MoSm3SrO8 (P3m1) | ML-DFT-r2SCAN (remark: 4f moments left out) | logarithmic volume derivative of the magnetic moment 0.2
Zn2LaCs5Sb2As2 (Ibam) | ML-r²SCAN+SOC | valence-band linear Rashba/Dresselhaus spin-splitting coefficient 0.000 eV Å
ZrGaMg14O16 (Pmmm) | ML-r²SCAN+U | crystallographic density Dx 3.9 g/cm^3
Hf3V10Sb4Mo4Pd4 (R3m) | ML-DFT-r2SCAN | DOS at EF with SOC 0.55 per eV per atom
FeVYC4 (R32) | ML-DFT-r2SCAN | energy of cohesion 6.4 eV atom⁻¹
Ga5Ni3Ba2 (Ibam) | ML-DFT-r2SCAN | interband imaginary permittivity ε″ at 1 eV 37
MnTiGe2O6 (C2/c) | ML-r²SCAN+U | elastic stiffness C44 59 GPa
Pa2Sc6Se7O7 (P1) | ML-DFT-r2SCAN | Eb (hole polaron) 69 meV